Estimates, from a fitted model

Columns: ML-estimated atomic volume Ω [Å³]; ML-estimated shear modulus [GPa]; ML-estimated Debye temperature θ_D [K]; ML-estimated Young's modulus E [GPa]; ML-estimated bulk modulus B [gigapascals]
InNi₃SbRh₅ = 14.01, 69, 317, 189, 191
BiPBa₄O₈ (P1̄, no. 2) = 17.78, 29, 263, 74, 65
Zn₃As₄Se₉ = 24.4, 16, 194, 41.8, 27.2
barium gadolinium tantalate (Ba₂GdTaO₆) = 15.35, 72, 388, 183, 148
CdC₅BrO₅ (Pnma, no. 62) = 16.97, 8.0, 213, 21.0, 18.0
Gd₂Si₂S₇ = 22.3, 24, 279, 61, 52
Ce₂Rb₂Te₃O₉F₂ = 17.78, 24, 263, 61, 43.4
Tb₃Si₂O₈I = 14.48, 54, 387, 136, 117
ordered La₂Se₁.₅S₁.₅ (Pmc2₁, no. 26) = 26.2, 34, 269, 85, 71
CrP₃H₁₈C₆S₅.₉₉Se₀.₀₁O₆ = 12.73, 7.0, 265, 17.6, 11.0
Al12.35Fe3Pt0.65 = 14.71, 73, 498, 184, 120
HfH₆Br₂O₁₀ = 11.57, 16, 282, 39.1, 26.0
CrInCs₂F₆ = 19.16, 15, 214, 38.3, 35.2
Na2HfMoO6 = 12.12, 63, 458, 158, 113
AlPIr = 14.99, 75, 315, 194, 182
AlMnNa₂F₇ = 12.39, 32, 448, 79, 66
C₇H₅Cl₂O₂Ru (P2₁/m, no. 11) = 13.31, 5.9, 221, 14.8, 10.3
Gd3TlC = 24.4, 50, 254, 121, 77
Mn₀.₅Zn₀.₅GeTl₂ = 23.9, 16, 137, 41.7, 45.9
K₀.₀₈Li₀.₉₂SbO₃ = 11.38, 58, 491, 145, 97
Sn₁₃Ni₄La₃ (Pm3̄n, no. 223) = 23.0, 36, 241, 97, 79
In₈Al₂NaBa₄Cl₃O₁₈ = 15.99, 39, 334, 101, 91
magnesium hexafluorostannate (MgSnF₆) = 13.50, 31, 363, 60, 17.0
In2CuSe4 = 25.9, 18, 197, 46.9, 38.0